A fitted model's guesses for known or invented materials (not calculations).

| compound | theory | valence offset (film less substrate) [eV] |
|---|---|---|
| I4/mmm Ba2ZrO4(001) on C2/c Nb2O5(100) | ML-r2SCAN+rVV10 with HSE06 band edges | 0.39 |
| cubic LiF(100) on top of tetragonal Cu₂ZnSnSe₄(001), fit 2 | ML-r2SCAN+rVV10 with HSE06 band edges | -5.06 |